Estimated by a model fitted to DFT

| formula | space group | case | functional | remark | result |
|---|---|---|---|---|---|
| monoclinic HfO₂ | - | complex formed by the hafnium self-interstitial and zirconium substituting for hafnium | surrogate HSE | - | binding energy E_b (Fermi level at the host's own trapped hole's level, isolated defects minus complex) 0.22 eV |
| Si | - | complex formed by a vanadium interstitial and a sodium interstitial | ML-predicted HSE | - | binding energy E_b ((Naᵢ–vanadiumᵢ)⁰ from Naᵢ⁺ + vanadiumᵢ⁰ + e⁻, isolated defects minus complex) 0.57 eV |
| β-Ga₂O₃ | C2/m | complex formed by beryllium substituting for gallium and silver substituting for gallium | ML-predicted HSE | shallow levels aren't counted | transition level ε(0/-) measured from the VBM 1.38 eV |
| GaAs | - | Wᵢ migration, charge state +3 | estimated r²SCAN | - | migration barrier 1.72 eV |
| zincblende BN | F4̄3m | migration of the Be_B–V_B pair, charge state -4 | ML-estimated r²SCAN | - | migration barrier 3 eV |
| theta-Al₂O₃ | - | complex formed by a fluorine interstitial and beryllium substituting for aluminum | estimated HSE | - | binding energy E_b (neutral defects, isolated defects minus complex) 1.26 eV |
| C54 TiSi₂ | Fddd | migration of the Lu_Si–V_Si pair | ML-r²SCAN | - | migration barrier 1.8 eV |
| SiGe | F-43m | Zr migration by the interstitial mechanism, ordered zinc-blende, charge +2 | ML-r²SCAN | - | migration barrier 1.83 eV |
| 3C-SiC | F4̄3m | complex formed by a manganese interstitial and indium substituting for silicon | surrogate HSE | - | binding energy E_b ((In_Si–Mnᵢ)⁰ from In_Si⁻ + Mnᵢ⁺, isolated defects minus complex) 0.84 eV |
| orthorhombic Si₂N₂O | Cmc2₁ | complex formed by a silicon vacancy and lanthanum substituting for silicon | surrogate HSE | - | binding energy E_b (neutral defects, isolated defects minus complex) 3.26 eV |
| bixbyite In₂O₃ | - | complex formed by strontium substituting for indium and cadmium substituting for indium | ML-predicted HSE | shallow levels aren't counted | transition level ε(0/-) measured from the VBM 1.03 eV |
| hexagonal La₂O₃ | - | complex formed by a potassium interstitial and an oxygen vacancy | ML-estimated HSE | - | binding energy E_b ((V_O–Kᵢ)³⁺ from V_O²⁺ + Kᵢ⁺, isolated defects minus complex) -0.05 eV |
| InP | - | migration of the Ba_In–V_In pair, charge state -4 | ML-predicted r²SCAN | - | migration barrier 2.15 eV |
| cubic Y₂O₃ | - | complex formed by a sodium interstitial and a fluorine interstitial | ML-HSE | - | binding energy E_b (Fermi level at the conduction band minimum, isolated defects minus complex) 0.11 eV |
| AlAs | - | complex formed by strontium substituting for aluminum and strontium substituting for aluminum | surrogate HSE | shallow levels aren't counted | transition level ε(+/0) measured from the VBM 0.33 eV |
| monoclinic ordered Hf₀.₅Zr₀.₅O₂ | Pc | complex formed by a hafnium vacancy and arsenic substituting for zirconium, modeled as an ordered alloy | surrogate HSE | - | binding energy E_b ((As_Zr–V_Hf)⁺ from As_Zr⁺ + V_Hf⁰, isolated defects minus complex) 0.6 eV |
| bulk 2H-MoS₂ | P6₃/mmc | Clᵢ migration, charge state -1 | ML-estimated r²SCAN | - | migration barrier 0.93 eV |
| GaN | - | complex formed by a nitrogen vacancy and lanthanum substituting for gallium | ML-HSE | - | binding energy E_b ((La_Ga–V_N)⁺ from La_Ga⁰ + V_N⁺, isolated defects minus complex) 0.99 eV |
| rhombohedral LaAlO₃ | R3̄c | Auᵢ migration, charge state -1 | ML-predicted r²SCAN | - | migration barrier 1.32 eV |
| ZnSe | - | Beᵢ migration, charge state +2 | ML-predicted r²SCAN | - | migration barrier 0.72 eV |
| cassiterite (SnO₂) | - | complex formed by titanium substituting for tin and selenium substituting for oxygen | estimated HSE | - | binding energy E_b ((Se_O–Ti_Sn)²⁺ from Se_O²⁺ + Ti_Sn⁰, isolated defects minus complex) 0.67 eV |
| monoclinic InGaZnO₄ | P2/m | complex formed by tin substituting for zinc and lithium substituting for gallium, modeled as an ordered alloy | ML-predicted HSE | - | binding energy E_b ((Li_Ga–Sn_Zn)⁰ from Li_Ga²⁻ + Sn_Zn²⁺, isolated defects minus complex) 1.58 eV |
| diamond (C) | - | complex formed by an iron interstitial and a substitutional aluminum dopant | ML-estimated HSE | - | binding energy E_b ((Al_C–Feᵢ)⁺ from Al_C⁰ + Feᵢ⁺, isolated defects minus complex) 2.91 eV |
| Cu2O | Pn-3m | In on Cu's site next to a vacancy of Cu | ML-HSE | shallow levels aren't counted | transition level ε(0/-) measured from the VBM 1.87 eV |
| zincblende ZnS | F4̄3m | migration of the Re_Zn–V_Zn pair, charge state -2 | surrogate r²SCAN | - | migration barrier 1.71 eV |
| Nb | Im-3m | Sn migration by the vacancy mechanism, bcc, on Nb's site, paired with a vacancy of Nb | surrogate r²SCAN | - | migration barrier 1.09 eV |
| AlN | - | complex formed by a beryllium interstitial and phosphorus substituting for nitrogen | ML-predicted HSE | shallow levels aren't counted | transition level ε(2+/0) measured from the VBM 3.79 eV |
| Ge | - | complex formed by a substitutional zinc dopant and a substitutional iron dopant | surrogate HSE | - | binding energy E_b ((Fe_Ge–Zn_Ge)⁻ from Fe_Ge⁰ + Zn_Ge²⁻ + h⁺, isolated defects minus complex) 0.36 eV |
| β-Si3N4 | P63/m | Na on Si's site next to interstitial O | ML-HSE | shallow levels aren't counted | transition level ε(3-/5-) measured from the VBM 3.9 eV |
| cubic BAs | - | complex formed by a hydrogen interstitial and phosphorus substituting for arsenic | surrogate HSE | shallow levels aren't counted | transition level ε(0/-) measured from the VBM 1.07 eV |
| ZnO | - | Auᵢ migration, charge state -1 | ML-HSE | - | migration barrier 0.95 eV |
| 2H-WSe₂ | P6₃/mmc | complex formed by a nickel interstitial and a selenium vacancy | ML-predicted HSE | - | binding energy E_b ((V_Se–Niᵢ)⁻ from V_Se⁻ + Niᵢ⁰, isolated defects minus complex) 1.18 eV |